To the reader: each result here is what a machine-learned model estimates the named functional would give, not a calculation or measurement. Some random noise has been added.

If you need the segregation energy (energy change on moving the dopant from inside the semiconductor to its most stable interface site) for an interstitial copper atom at the interface that Si(111) forms with Ti$_3$Pt$_5$ (remark: an idealized interface), estimated r2SCAN meta-GGA gives -1.53 eV.
For a defect pair of the Li interstitial and Hf on the Ga site in IGZO (P2/m, alloy with ordered site occupancy), we find the estimated HSE06 hybrid DFT binding energy (positive if they attract) (between neutral defects) to be about 0.4 eV.
The estimated HSE06 hybrid DFT value of the E_bind for neutral pair from neutral constituents (> 0 is attractive) for a defect pair of a Hf interstitial and a W interstitial in ZnTe is 1.5 eV.
[estimated HSE06 hybrid DFT] The binding energy (positive if they attract) (between neutral defects) for an yttrium substitutional neighboring a hafnium substitutional (Y_Ge–Hf_Ge) in Ge is about 2.4 eV.
The segregation energy (negative when the best interface site is more stable than a site inside the semiconductor) that estimated r2SCAN meta-GGA assigns to arsenic on the Si sublattice at the interface of Ti$_3$Sb (relaxed from COD 1531827) on Si(100) (remark: an idealized interface) is -1.50 eV.
For diamond-cubic Ge (Fd-3m) containing an extra zinc atom between lattice sites attached to the vacancy-centred B2V cluster, estimated HSE06 hybrid DFT gives the trap binding energy (last interstitial only, all species neutral, positive if trapped) as 4.5 eV.
Estimated r2SCAN meta-GGA segregation energy for boron at a site normally held by Ge at the interface between In (body-centred tetragonal) and Ge(110) (remark: an idealized interface): -0.35 eV.
If you need the complex binding energy for neutral pair from neutral constituents (positive means attraction) for a complex of a bromine-for-fluorine substitution and an arsenic-for-calcium substitution in fluorite CaF2, estimated HSE06 hybrid DFT gives 0.8 eV.
[estimated HSE06 hybrid DFT] The binding energy (neutral defects, energy released on pairing) for a nearest-neighbor Li_Ge–Ag_i pair in α-quartz GeO2 is 5.8 eV.
Estimated r2SCAN meta-GGA puts the segregation energy per dopant atom for interstitial hydrogen placed at the NiAl-on-Si(110) interface (remark: an idealized interface) at -1.4 eV.
For a Na_{i}-Pd_{i} pair in cubic O3Sc2, the binding energy (positive if they attract) (between neutral defects) at the estimated HSE06 hybrid DFT level of theory is 1.0 eV.
Checked the estimated r2SCAN meta-GGA relaxed separation energy per unit area for the Pd(111)/orthorhombic perovskite-type SrSnO$_3$(001) interface with hydrogen at 6.5 atoms per nm² (remark: not checked against measurements) and got about 1.0 J m⁻².
For nitrogen at a site normally held by Si at the plane of contact between Al (fcc) and Si(111) (remark: an idealized interface), the interface segregation energy expected from estimated r2SCAN meta-GGA is about -1.6 eV.
For the Sn(100)-on-delafossite-type PdCoO$_2$(01-12) interface carrying an amount of carbon equivalent to 0.75 ML (remark: this method has passed no lab check, and failed one on pairs that react), the estimated r2SCAN+rVV10 relaxed work of adhesion is 0.78 J m⁻².
As for an interface holding 10.4 atoms/nm² of boron between NiAl(110) and CrB-type VB(101) (remark: not checked against measurements), the relaxed film-substrate work of separation with estimated r2SCAN meta-GGA comes out at about 3.16 J m⁻².
The estimated HSE06 hybrid DFT prediction for the binding energy E_b (neutral defects, isolated defects minus complex) of a defect pair of Si substituting for Ga and Te substituting for As (SiGa–TeAs) in GaAs is about -0.1 eV.
The interface segregation energy (lowest-energy interface site minus semiconductor bulk site) that estimated r2SCAN meta-GGA assigns to a single cobalt interstitial at the SiGe(100) face beneath a layer of Pd$_3$Pb (relaxed from COD 1538795) (remark: an idealized interface) is -1.9 eV.
For a vacancy of O next to Si on Zn's site in wurtzite ZnO (P63mc), the complex binding energy (> 0 is attractive) for neutral pair from neutral constituents at the estimated HSE06 hybrid DFT level of theory is -0.4 eV.
